At the ML-DD-RSH-CAM level, Li substituting for Cd in monoclinic Cu2CdGeTeSe3 (Cm) (remark: further charges may be stable) shows a transition level above valence band (0/-1) of 0.02 eV.

At the ML-DFT-r2SCAN level, Sr in dilute solid solution in bcc molybdenum shows a heat of solution from its element of 4.84 eV.

At the ML-r²SCAN+U level, monoclinic Ba5Co5O13Br (C2/m) shows a hole mass of 9.1 m_e.

According to ML-r²SCAN+rVV10, monoclinic OsICl6 (C2/c) has a predicted band gap of 0.93 eV.

According to ML-DFT-HSE06, H in an interstitial position in hexagonal tin(IV) sulfide (P6_3mc) (remark: further charges may be stable) has a transition level above valence band (+1/0) of 2.05 eV.

At the ML-DFT-r2SCAN level, tetragonal SrRhP (I4_1md) shows a bulk modulus of 96 GPa.

According to an ML model of a dielectric-dependent hybrid + SOC, the interface of LaAlxSc1−xO3 (x = 0.5) with LaScO3, strained to YScO3 (001) (remark: this method failed a lab check) has a hole barrier from the first layer into the second of -0.09 eV.

At the ML-DFT-r2SCAN level, trigonal Ir9HgSn8Sb2 (P-3c1) shows a plasma frequency of 4.18 eV.

At the ML-r²SCAN+rVV10 level, S and Se on each other's sites in Na3W2Se4S3 (Pbca) (charge: 0) shows an energy to exchange two nearby atoms of 0.12 eV.

According to ML-r²SCAN with hybrid band edges, the interface between P0.7Lu0.3O2.2 and SiGe (remark: a learned potential made the glass; this method failed a lab check) has an electron barrier of 3.86 eV.

According to ML-DFT-r2SCAN, 65ZrO2-23SiO2-12HfO2 glass (mol%) (remark: a learned potential made the glass) has a static dielectric constant of 17.3.

At the ML-r²SCAN+U level, triclinic KAlCr2GaF9 (P-1) (remark: without LO-TO splitting) shows a highest zone-center phonon frequency of 614 cm⁻¹.

At the ML model of a learned potential level, Si0.45Al0.26Ta0.24Ti0.05O1.211N0.519 glass shows a density of 4.18 g/cm³.

According to ML-r²SCAN+rVV10, Cs4BiSbCl12 (I41/amd) (at 300 K) has an isotopically pure lattice thermal conductivity of 0.39 W/(m K).

At the ML-DFT-r2SCAN level, rhombohedral BePo6Cl12 (R-3) shows a shear modulus of 4.27 GPa.

At the ML-r²SCAN+rVV10 level, NdOBr(001) (P4/nmm) grown on PbZrO3(011) (Pbam) (remark: this method failed a lab check) shows a work of separation of 0.35 J/m².

According to ML-r²SCAN+rVV10, 57ZnO-23.7SiO2-7.5P2O5-11.8HfO2 glass (mol%) (remark: a learned potential made the glass) has a Young's modulus of 83 GPa.

According to ML-r²SCAN+U+rVV10, rhombohedral Cs3K3MnCl8 (R-3m) has a hole mass of 14.6 m_e.

At the ML-r²SCAN+U level, a neutral O vacancy in tetragonal AlVW2O8 (I-4) (O-rich chemical potentials) shows a formation energy of 5.59 eV.

At the ML-DFT-r2SCAN level, Ca2Hg2SeS3 (P21) shows a shear modulus of 11.7 GPa.

According to ML-r²SCAN+rVV10 with HSE06 band edges, the Co(111) (Fm-3m)/In4Sn3O12(001) (P-1) interface (remark: this method failed a lab check) has an electron barrier of -0.29 eV.

According to ML-DFT-r2SCAN, rhombohedral Sc4RhSrCa2 (R-3m) has a predicted band gap of 0.00 eV.

At the ML-RPBE level, the (100) surface of Mg2Rh5GaP2 (P4/mbm) shows an adsorption energy of O by RPBE of -0.13 eV.

At the ML-DFT-r2SCAN level, rhombohedral molybdic oxide (R3c) (remark: without LO-TO splitting) shows a highest zone-center phonon frequency of 1028 cm⁻¹.